crystal & theory & remark & result \\
\hline
ZnSe(111)B [F$\bar{4}$3m]/InSe(0001) [P$\bar{6}$m2] interface, lattice match 2 & ML-r2SCAN+rVV10 with HSE06 band edges & - & valence-band edge of ZnSe above that of InSe 0.61 eV \\
MgTi$_{2}$O$_{5}$(110) [Cmcm]/CuGaSe$_{2}$(103) [I$\bar{4}$2d] interface & ML-r2SCAN+rVV10 with HSE06 band edges & - & valence-band edge of MgTi$_{2}$O$_{5}$ above that of CuGaSe$_{2}$ -2.99 eV \\
Fm-3m KCl(100) on I4/mmm Ba3In2O6(001) & ML-r2SCAN+rVV10 with HSE06 band edges & - & valence-band edge of KCl above that of Ba$_{3}$In$_{2}$O$_{6}$ -1.78 eV \\
ZnSe(110) [F$\bar{4}$3m]/Cu$_{2}$O(110) [Pn$\bar{3}$m] interface & ML-r2SCAN+rVV10 with HSE06 band edges & - & valence-band edge of ZnSe above that of Cu$_{2}$O -0.62 eV \\
NaF(100) [Fm$\bar{3}$m]/Ag$_{2}$BaSnS$_{4}$(001) [I222] interface & ML-r2SCAN+rVV10 with HSE06 band edges & - & valence-band edge of NaF above that of Ag$_{2}$BaSnS$_{4}$ -3.67 eV \\
ZnV$_{2}$O$_{6}$(10$\bar{1}$) [C2/m]/AgCd$_{2}$GaS$_{4}$(100) [Pmn2$_{1}$] interface & ML-r2SCAN+rVV10 with HSE06 band edges & - & valence-band edge of ZnV$_{2}$O$_{6}$ above that of AgCd$_{2}$GaS$_{4}$ -1.83 eV \\
CuI(10$\bar{1}$0) [P6$_{3}$mc]/MgF$_{2}$(110) [P4$_{2}$/mnm] interface & ML-r2SCAN+rVV10 with HSE06 band edges & - & valence-band edge of CuI above that of MgF$_{2}$ 6.01 eV \\
NaI(100) [Fm$\bar{3}$m]/Cu$_{2}$CdSnS$_{4}$(001) [I$\bar{4}$2m] interface & ML-r2SCAN+rVV10 with HSE06 band edges & - & valence-band edge of NaI above that of Cu$_{2}$CdSnS$_{4}$ -1.13 eV \\
V$_{2}$O$_{5}$(001) [P2$_{1}$/m]/Y$_{2}$O$_{3}$(110) [Ia$\bar{3}$] interface & ML-r2SCAN+rVV10 with HSE06 band edges & - & valence-band edge of V$_{2}$O$_{5}$ above that of Y$_{2}$O$_{3}$ -1.60 eV \\
BiGaO$_{3}$(100) [Pcca]/CdS(110) [F$\bar{4}$3m] interface & ML-r2SCAN+rVV10 with HSE06 band edges & - & valence-band edge of BiGaO$_{3}$ above that of CdS -0.64 eV \\
F-43m TmNiSb(110) on I41/amd TiO2(112) & ML-r2SCAN+rVV10 with HSE06 band edges & 4f levels left out & valence-band edge of TmNiSb above that of TiO$_{2}$ 3.39 eV \\
Ibam SiSe2(110) on Pmc21 AlInN2(010) [wurtzite (10-10)] & ML-r2SCAN+rVV10 with HSE06 band edges & - & valence-band edge of SiSe$_{2}$ above that of AlInN$_{2}$ -0.84 eV \\